Estimates, from a fitted model

The ML-estimated bandgap of Li₂PdS₈Sn₃ (Fd3̄m, No. 227) is usually quoted as 0.9 electron volts.

The ML-estimated dielectric constant of ErBiO3 is of order 59.

Hi all, just a reminder that the ML-estimated elastic constant C44 of Pt₀.₆₈Ti₀.₃₂ is 107 gigapascals.

Moreover, Ho₀.₈Zr₀.₂NiSb has an ML-estimated band-gap energy of 0.30 eV.